DyPtSb (space group F-43m), Sn on Sb's site | ML-hybrid DFT (HSE06) (remark: further charges may be stable; 4f levels left out) | trap level Et − Ev (0/−1) 0.0 eV
NaHo(SeO4)2 (space group P-1), vacancy on the Ho sublattice (V_{Ho}) | ML-hybrid DFT (HSE06) (remark: further charges may be stable; 4f levels left out) | trap level Et − Ev (0/−1) 1.7 eV